Estimated by a model fitted to DFT

[ML-estimated r²SCAN+rVV10] Nb6C5(110)/LaPd3(110): interfacial work of separation = 3.26 J m⁻²
[ML-estimated r²SCAN+rVV10] Cr(100)/MoN(10-10): interfacial work of separation = 3.72 J m⁻²